CsS7I10F49 in No. 166 by ML-HSE06+D3 => estimated least direct gap 3.87 eV
Ba-Sn-Bi compound Ba5SnBi4 in No. 12 by ML-r2SCAN+rVV10 => cohesive energy 3.49 eV/atom
Zr3AlN(001) (Cmcm) on top of BiOF(001) (P4/nmm) by ML-r2SCAN+rVV10 => interface dipole -0.17 eV
Ti-Au compound TiAu5 in No. 12 by ML-r2SCAN meta-GGA => reflectance (550 nm) 52.0 %